Machine-learning estimates, not calculations

formula & functional & remark & work of separation [J/m²] \\
\hline
Pb(100) on top of LaSF(101) & ML-r2SCAN+rVV10 & this method failed a lab check: work of separation & 0.52 \\
Y$_{2}$BiO$_{2}$(101) on top of MgPdF$_{6}$(01$\bar{1}$2) & ML-r2SCAN+rVV10 & this method failed a lab check: work of separation & 3.43 \\
BaAg$_{5}$(10$\bar{1}$0) on top of TiSe$_{2}$(0001) & ML-r2SCAN+rVV10 & - & 1.31 \\
Cmcm NiB(110) on P63/mmc Ho(10-10) & ML-r2SCAN+rVV10 & - & 4.04 \\
Pm-3m VTc(111) on Pm-3m YbHg(111) & ML-r2SCAN+rVV10 & - & 2.68 \\
Ga$_{4}$GeO$_{8}$(20$\bar{1}$) on top of GaSb(111)A & ML-r2SCAN+rVV10 & - & 0.91 \\
ZrPtGe(001) on top of GaAs(111)A & ML-r2SCAN+rVV10 & this method failed a lab check: work of separation & 2.12 \\
Rh(100) on top of NaCl(100) & ML-r2SCAN+rVV10 & this method failed a lab check: work of separation & 0.63 \\
LuRh$_{2}$(110) on top of Mo$_{3}$Te$_{4}$(10$\bar{1}$1) & ML-r2SCAN+rVV10 & - & 2.1 \\
Ni$_{3}$Sn$_{4}$(100) on top of Nb$_{3}$B$_{4}$(001) & ML-r2SCAN+rVV10 & - & 4.02 \\
NbB(010) on top of K$_{2}$PtS$_{2}$(011) & ML-r2SCAN+rVV10 & this method failed a lab check: work of separation & 1.29 \\
FeB(210) on top of Sr$_{2}$Nb$_{5}$O$_{9}$(001) & ML-r2SCAN+rVV10 & - & 1.69 \\
BaPd(010) on top of HfPdSn(110) & ML-r2SCAN+rVV10 & this method failed a lab check: work of separation & 1.78 \\
TiSi$_{2}$(010) (Cmcm) on top of ZrRu(110) & ML-r2SCAN+rVV10 & - & 3.87 \\
Cu3Au(111) on La2O3(0001) (A-type sesquioxide structure) & ML-r2SCAN+rVV10 & this method failed a lab check: a work of adhesion's change between two substrates & 0.89 \\
MnAl(201) on top of La$_{2}$TiO$_{5}$(001) & ML-r2SCAN+rVV10 & this method failed a lab check: work of separation & 1.58 \\